Please note that all values here are machine-learned estimates of the indicated method's results, not actual calculations or measurements. Some random noise has been added.

Entry for Sn(100) on LaOBr(001) (matlockite structure) with 3.9 nitrogen atoms per square nanometre between them (remark: this method failed a lab check: a work of adhesion's change between two substrates): surrogate r²SCAN+rVV10 interfacial work of separation (both surfaces relaxed, impurity retained by the one that binds it more strongly) = 0.41 J m-2.
If you need the relaxed work of adhesion for an interface holding zirconium at 1.33 monolayer coverage between Au(001) and VN(110) (rock salt structure) (remark: not checked against measurements), surrogate r²SCAN gives 3.5 J m-2.
For Li on Si's site next to interstitial Cr in diamond cubic Si (Fd-3m), the binding energy (neutral defects, positive if bound) expected from surrogate HSE is 2.6 eV.
The surrogate r²SCAN+rVV10 functional places the relaxed work of separation (impurity left on the energetically preferred surface) for the Ni(111)/Al₂O₃(100) (β-gallia structure) boundary decorated with an amount of chlorine equivalent to 0.30 ML (remark: this method failed a lab check: a work of adhesion's change between two substrates) at 0.3 J m-2.
For a nearest-neighbor H_Si–Cu_i pair in zinc blende SiGe (long-range-ordered alloy), the binding energy for neutral pair from neutral constituents (energy cost of separating the pair) expected from surrogate HSE is about 2.4 eV.
Surrogate r²SCAN relaxed separation work for TiN(001) on NiGe(210) (MnP structure) with 9.0 atoms of fluorine per square nanometre where the two meet (remark: not checked against measurements): about 0.50 J m-2.
The surrogate r²SCAN prediction for the interface segregation energy of an interstitial tantalum atom at the Si(110) face beneath a layer of YB₁₂ (relaxed from COD 2310102) (remark: an idealized interface) is -1.9 eV.
System: As on O's site next to N on O's site in hexagonal La2O3 (P-3m1); functional: surrogate HSE; pairing energy (neutral pair from neutral constituents, energy released on pairing): 0.15 eV.
For tellurium at a site normally held by Si at an interface site in the Ti₂Pd₃ (relaxed from COD 1522188)/SiGe(110) stack (remark: an idealized interface), the dopant segregation energy (best interface site relative to the semiconductor interior, negative if the interface is preferred) expected from surrogate r²SCAN is -1.74 eV.
Surrogate r²SCAN puts the dopant segregation energy (positive if the dopant prefers the semiconductor interior to every interface site) for an extra vanadium atom between lattice sites at an interface site in the Zr₅Ge₃/SiGe(001) stack (remark: an idealized interface) at about -2.41 eV.
The value we adopt for the surrogate r²SCAN interface segregation energy of substitutional magnesium on the Si site in the interfacial region of PdAs₂/Si(001) (remark: an idealized interface) is -3.0 eV.
Surrogate r²SCAN interfacial segregation energy (energy at the preferred interface site, taking the semiconductor interior as zero) for one carbon atom in place of a host Si atom at the buried interface of RhSn₂ (relaxed from COD 1523795)-covered Si(111) (remark: an idealized interface): -0.8 eV.
For Ga on Si's site next to Ni on Si's site in zinc-blende SiGe (F-43m, an ordered alloy), the surrogate HSE binding energy Eb for neutral pair from neutral constituents (positive if bound) is 0.3 eV.
Density functional theory with surrogate HSE puts the pair binding energy (isolated defects minus complex) for neutral defects for an Au–F defect pair (Auᵢ–F_Si) in zinc-blende Si₀.₅Ge₀.₅ (atomically ordered alloy) at 3.0 eV.
Based on surrogate HSE, the binding energy (positive if they attract) (between neutral defects) for the vacancy-palladium pair (Vac(O)–Pd(i)) in Si2N2O (Cmc21, no. 36) is estimated at 4.06 eV.
Surrogate HSE predicts the binding energy (positive if they attract) (between neutral defects) for the (Ni$_{\mathrm{i}}$ + Cl$_{\mathrm{F}}$) complex in fluorite CaF$_{2}$ to be 0.0 eV.
